Surrogate-model predictions

{"formula": "P4/mmm MnPd(110) on Fm-3m Cu(100)", "xc": "estimated r2SCAN+rVV10", "work of separation [J/m²]": 3.02}
{"formula": "Cd(10-10)/CuRhO2(10-14) junction", "xc": "estimated r2SCAN+rVV10", "remark": "this method failed a lab check: work of separation", "work of separation [J/m²]": 2.13}
{"formula": "AlN(11-20)/BaSb2O6(10-11) junction", "xc": "estimated r2SCAN+rVV10", "work of separation [J/m²]": 2.2}
{"formula": "YGe3(010)/BaMg2P2(0001) junction", "xc": "estimated r2SCAN+rVV10", "remark": "this method failed a lab check: work of separation", "work of separation [J/m²]": 1.43}